Crystal  Method  Remark  Electron tunneling barrier [eV]
4H-SiC with an amorphous Ga0.8Zr0.2O1.6 overlayer  ML-r2SCAN with hybrid band edges  a learned potential made the glass; this method failed a lab check  -0.51